According to ML-r²SCAN, Ti3CrPd12 (P4/mmm) has an imaginary part of the interband dielectric function at 1 eV of 31.3.
At the ML-r²SCAN level, MoOsZn4 (F-43m) shows an imaginary part of the interband dielectric function at 1 eV of 26.2.
At the ML-r²SCAN level, Y2Pd12P7 (P-3, No. 147) shows an imaginary part of the interband dielectric function at 1 eV of 38.5.
At the ML-r²SCAN level, Ba3Ca2Ce3In13SnPd6 (P4/mmm, No. 123) shows an imaginary part of the interband dielectric function at 1 eV of 36.6.
At the ML-r²SCAN level, Pt3Ga4 (R-3m, No. 166) shows an imaginary part of the interband dielectric function at 1 eV of 29.1.
According to ML-r²SCAN, Ba4TiIn (I4/mcm, No. 140) has an imaginary part of the interband dielectric function at 1 eV of 27.9.
At the ML-r²SCAN level, Ca2Pd3PtAl2 (Immm, No. 71) shows an imaginary part of the interband dielectric function at 1 eV of 31.2.
According to ML-r2SCAN+rVV10, AlInSb (P3m1, No. 156) has an imaginary part of the interband dielectric function at 1 eV of 33.1.
According to ML-r²SCAN, Ca12Zn6Al (Im-3, No. 204) has an imaginary part of the interband dielectric function at 1 eV of 32.4.
At the ML-r²SCAN level, HfSnSe (P4/nmm, No. 129) shows an imaginary part of the interband dielectric function at 1 eV of 8.8.
At the ML-r²SCAN level, Au4In3 (I4/mmm) shows an imaginary part of the interband dielectric function at 1 eV of 55.2.
At the ML-r²SCAN level, Sc2Zr4Ti (R3m) shows an imaginary part of the interband dielectric function at 1 eV of 44.2.
At the ML-r²SCAN level, Fe2Co7Si4Ag (R-3m, No. 166) shows an imaginary part of the interband dielectric function at 1 eV of 18.0.
According to ML-r²SCAN, MgNi3P2 (C2/m, No. 12) has an imaginary part of the interband dielectric function at 1 eV of 32.7.
At the ML-r²SCAN level, LaCoCuGa2 (I-43m, No. 217) shows an imaginary part of the interband dielectric function at 1 eV of 32.7.
According to ML-r²SCAN, NbIn2TeSe2S2 (Cmc21, No. 36) has an imaginary part of the interband dielectric function at 1 eV of 2.54.